Surrogate-model predictions for materials that may not exist

ML-HSE06 hybrid DFT predicts that La3LuBeS7 [P63] has a predicted bandgap of 2.8 eV. ML-HSE06 hybrid DFT gives tetragonal Al12Ga18Fe6Ge5 [I4/m, no. 87] a predicted bandgap of 0.0 eV. ML-HSE06 hybrid DFT predicts that orthorhombic Rb4Sr2Ta3NbO14 [Amm2, no. 38] has a predicted bandgap of 3.1 eV. ML-HSE06 hybrid DFT predicts that orthorhombic ReAsBr [Pmmn, no. 59] has a predicted bandgap of 0.5 eV. ML-HSE06 hybrid DFT predicts that orthorhombic Cs3NaUPaSe6 [Pmm2, no. 25] has a predicted bandgap of 1.5 eV. ML-HSE06 hybrid DFT gives triclinic Sn3S4 [P1, no. 1] a predicted bandgap of 1.2 eV. ML-G0W0 with spin-orbit coupling predicts that Na2GaAlO4 [R-3m] has a predicted bandgap of 7.0 eV. ML-HSE06 hybrid DFT predicts that Zr2AlN [Pmmn] has a predicted bandgap of 0.0 eV. ML-HSE06 hybrid DFT predicts that monoclinic GaRhSe3 [P21/m, no. 11] has a predicted bandgap of 1.2 eV. ML-HSE06 hybrid DFT gives Cs3NaBe2H8 [P-3m1] a predicted bandgap of 5.2 eV. ML-HSE06 hybrid DFT gives KMn4CrPO12 [C2/m] a predicted bandgap of 2.2 eV. ML-HSE06 hybrid DFT predicts that hexagonal HfZrBe2N4 [P63mc, no. 186] has a predicted bandgap of 2.5 eV. ML-HSE06+D3 gives Li2CdSnTe4 [I-42m] a predicted bandgap of 1.6 eV. ML-HSE06 hybrid DFT gives orthorhombic AgCdAsO4 [Pnma, no. 62] a predicted bandgap of 2.3 eV. ML-HSE06 hybrid DFT gives Na2MgSnSi4O12 [P2/c] a predicted bandgap of 6.0 eV. ML-DD-RSH-CAM with spin-orbit coupling gives rhombohedral Na3InGa2Sb12 [R3, no. 146] a predicted bandgap of 0.9 eV.